# Approximate values from a learned model for known or invented materials (not first-principles results)

[ML-r2SCAN meta-GGA] a-Ti–W–B (65 at.% Ti, 13 at.% W and 22 at.% B) (remark: a learned potential made the glass): density = 6.57 g/cm³